README: all listed values are machine-learned estimates of what the stated method would give and should not be cited as calculations or measurements. Some random noise has been added.

[estimated r2SCAN] The interfacial segregation energy for an extra W atom between lattice sites at the interface between ZrIr3 and Si(111) (remark: an idealized interface) is -2.38 eV.
Result for one vanadium atom in an interstitial position at the junction of Au and Si(111) (remark: an idealized interface), estimated r2SCAN level, interface segregation energy (referenced to the dopant inside the semiconductor, negative if the best interface site attracts it): -1.22 eV.
According to estimated r2SCAN, the segregation energy (minimum dopant energy over interface sites minus its energy within the semiconductor) for substitutional Te on the Si site at the buried interface of HfSi-covered SiGe(110) (remark: an idealized interface) equals -2.3 eV.
The estimated r2SCAN result for the segregation energy per atom (most stable interface position minus a position inside the semiconductor) of As at a site normally held by Si at the boundary between Si(001) and a film of Rh (fcc) (remark: an idealized interface) is about -1.0 eV.
The estimated r2SCAN prediction for the solute segregation energy (energy with the dopant at its preferred interface site less that with it in the semiconductor) of an interstitial Co atom at an interface site in the PtTe2 (relaxed from COD 1537197)/Si(110) stack (remark: an idealized interface) is -1.6 eV.
Within the estimated r2SCAN approximation, the solute segregation energy (energy with the dopant at its preferred interface site less that with it in the semiconductor) for N on a host lattice site placed at the Rh2Si-on-Si(110) interface (remark: an idealized interface) takes the value about -1.9 eV.
With exchange and correlation described by estimated r2SCAN, the interface segregation energy (referenced to the dopant inside the semiconductor, negative if the best interface site attracts it) for Y3Si5 on Ge(110) with In occupying one Ge site at the interface (remark: an idealized interface) is -0.8 eV.
Evaluating the solute segregation energy (energy with the dopant at its preferred interface site less that with it in the semiconductor) for substitutional Sn at the interface that Si(001) forms with VGe2 (remark: an idealized interface) with estimated r2SCAN gives -0.6 eV.
Note on an interface between V3Ge (relaxed from COD 1538974) and SiGe(110) containing interstitial Au (remark: an idealized interface): segregation energy (dopant energy at the best interface site minus that inside the semiconductor) with estimated r2SCAN is -2.4 eV.
For the Nb3Au2/Ge(111) heterointerface hosting an extra N atom between lattice sites (remark: an idealized interface), the estimated r2SCAN bulk-to-interface transfer energy (dopant energy at the best interface site minus that in the semiconductor) is -5.01 eV.
Question: For the La/Si(111) interface with B substituting for Si (remark: an idealized interface), what is the segregation energy (dopant energy at the best interface site minus that inside the semiconductor) in estimated r2SCAN? Answer: -1.1 eV.
The estimated r2SCAN prediction for the dopant segregation energy (best interface site relative to the semiconductor interior, negative if the interface is preferred) of the C_i defect at the amorphous La0.6Sc0.4O1.5/SiGe(001) interface (remark: an idealized interface; a learned potential made the glass) is about -2.49 eV.
For one As atom in place of a host Si atom sitting between the Tl film and the Si(001) surface (remark: an idealized interface), the dopant segregation energy at the estimated r2SCAN level of theory is about -0.81 eV.
